# Properties predicted by machine learning for real and hypothetical materials

Be15VS16 [R3m], V–S antisite pair, charge: 0 | ML-r²SCAN+rVV10 | total energy change on exchanging the positions of two nearby atoms: 7.05 eV
Rb2PbGe2S6 [C2/c], Rb_Ge + Ge_Rb antisite pair, charge: 0 | ML-r²SCAN+rVV10 | total energy change on exchanging the positions of two nearby atoms: 3.22 eV
Ni3RhTe8 [C2/m], Ni and Rh on each other's sites, charge: 0 | ML-r2SCAN | total energy change on exchanging the positions of two nearby atoms: 0.32 eV
RhPd15B8 [Cm], B_Rh + Rh_B antisite pair, charge: 0 | ML-r2SCAN | total energy change on exchanging the positions of two nearby atoms: 2.65 eV
Ba3Si2B6O16 [P-1], B_Si + Si_B antisite pair, charge: 0 | ML-r2SCAN | total energy change on exchanging the positions of two nearby atoms: 0.81 eV
Li2Pd4As [P4/mmm], Pd_Li + Li_Pd antisite pair, charge: 0 | ML-r2SCAN | total energy change on exchanging the positions of two nearby atoms: 1.12 eV
Ca3AlGa3As4P2 [C2/c], Ga_Ca + Ca_Ga antisite pair, charge: 0 | ML-r2SCAN | total energy change on exchanging the positions of two nearby atoms: 2.28 eV
MgYZr2N4 [Imma], Mg_Zr + Zr_Mg antisite pair, charge: 0 | ML-r2SCAN | total energy change on exchanging the positions of two nearby atoms: -0.34 eV
zirconium monosilicide [Pnma], Si_Zr + Zr_Si antisite pair, charge: 0 | ML-r2SCAN | total energy change on exchanging the positions of two nearby atoms: 5.86 eV
Bi2GeSe4 [R-3m], Bi_Ge + Ge_Bi antisite pair, charge: 0 | ML-r²SCAN+rVV10 | total energy change on exchanging the positions of two nearby atoms: 0.03 eV
Pt6Ga8Si [R-3], Pt_Si + Si_Pt antisite pair, charge: 0 | ML-r2SCAN | total energy change on exchanging the positions of two nearby atoms: 1.76 eV
MoAuP8 [P-31c], Mo and Au on each other's sites, charge: 0 | ML-r2SCAN | total energy change on exchanging the positions of two nearby atoms: 3.26 eV